Machine-learning estimates, not calculations

P6/mmm hafnium diboride (0001)/P6/mmm YGa₂(101̄1) junction
functional: ML-r²SCAN+rVV10
work per unit area to separate the interface into two free surfaces: 3.53 J/m²

indium(101) deposited on vanadium nitride (110) (rock salt type)
functional: ML-r²SCAN+rVV10
remark: this method has passed no lab check, and failed one on pairs that react
reversible work per unit area to separate the interface into two free surfaces: 1.87 J/m²